Surrogate-model predictions

When the Ca_{In}-S_{O} associate in bixbyite indium oxide is calculated with ML-HSE06, the binding energy (positive if they attract) (Ca_In(-1) + S_O(+6) → Ca_In–S_O(+5)) is 3.08 eV.
We ran estimated HSE06 on the Ge_{Mg}-Re_{Mg} associate in rock-salt magnesium oxide and found that its binding energy (positive if they attract) (between neutral defects) is 0.74 eV.
When the Al_{Hf}-Lu_{Hf} associate in monoclinic hafnium oxide (P21/c) is calculated with surrogate HSE06 (remark: shallow levels aren't counted), the transition level above valence band (0/-2) is 1.43 eV.
We ran surrogate r2SCAN on Y diffusing interstitially in MoS2 (molybdenum disulfide) (P63/mmc) (bulk 2H, q = +3) and found that its migration barrier is 1.46 eV.
When the Hf_{Al}-W_{Al} associate in alpha-alumina (R-3c) is calculated with ML-estimated HSE06 (remark: shallow levels aren't counted), the transition level above valence band (0/-1) is 6.57 eV.
We ran surrogate HSE06 on the C_{O}-O_{i} associate in alpha-quartz silica (P3221) (remark: shallow levels aren't counted) and found that its transition level above valence band (0/-1) is 5.16 eV.
We ran ML-predicted HSE06 on As diffusing interstitially in BeO (beryllium oxide) (P63mc) (wurtzite, q = +1) and found that its migration barrier is 1.09 eV.
When the Ga_{Al}-Sr_{Al} associate in wurtzite aluminum nitride (P63mc) is calculated with estimated HSE06 (remark: shallow levels aren't counted), the transition level above valence band (+2/+1) is 0.1 eV.